a-Si-Y-Mg-O (cation ratio Si:Y:Mg = 71:16:13) by an ML model of a learned potential -> density 2.78 g/cm³